Values estimated by a neural network for real and hypothetical materials (not simulated directly):

Calculations on P4/nmm SmSF(001) on P63mc InN(0001)A with ML-r2SCAN+rVV10 (remark: this method failed a lab check) yield a work of separation of 1.53 J/m2.

With ML-r2SCAN+rVV10, we obtain for SiC(100) (F-43m) on CaTe(100) (remark: this method failed a lab check) a work of separation of 1.76 J/m2.

With ML-r2SCAN+rVV10, we obtain for P-3m1 Ag2F(10-10) on Pnma SrGd2O4(100) (remark: this method failed a lab check) a work of separation of 1.30 J/m2.

Calculations on hexagonal BN(0001) on GaAs(100), lattice match 2 with ML-r2SCAN+rVV10 (remark: this method failed a lab check) yield a work of separation of 0.34 J/m2.

With ML-r2SCAN+rVV10, we obtain for ZrRu(110) on PdTe2(0001) (remark: this method failed a lab check) a work of separation of 2.42 J/m2.

Calculations on CoSi(110) on BeS(110) with ML-r2SCAN+rVV10 (remark: this method failed a lab check) yield a work of separation of 0.60 J/m2.

Calculations on SrH2(011) on BAs(110) with ML-r2SCAN+rVV10 (remark: this method failed a lab check) yield a work of separation of 1.27 J/m2.

Calculations on Ti5Si4(001) on WC(10-11) with ML-r2SCAN+rVV10 (remark: this method failed a lab check) yield a work of separation of 4.40 J/m2.